AgRbSe4Y2 [C2/c] by ML-r2SCAN and r2SCAN+rVV10 => static k value 13.6